crystal & functional & remark & estimated Tauc gap [eV] \\
\hline
amorphous As12Se83S5 & ML-r²SCAN with HSE06's shift & a learned potential made the glass; this method failed a lab check & 1.49 \\
a-SiO$_{2}$-B$_{2}$O$_{3}$-Li$_{2}$O (28.1 mol% B$_{2}$O$_{3}$ and 2.6 mol% Li$_{2}$O, balance SiO$_{2}$) & ML-r²SCAN with HSE06's shift & a learned potential made the glass; this method failed a lab check & 8.08 \\
a-Ga$_{0.1}$Se$_{0.9}$ & ML-r²SCAN with HSE06's shift & a learned potential made the glass; this method failed a lab check & 1.35 \\
amorphous Ti42Sr29Si19Sc10 oxide & ML-r²SCAN with HSE06's shift & a learned potential made the glass; this method failed a lab check & 4.55 \\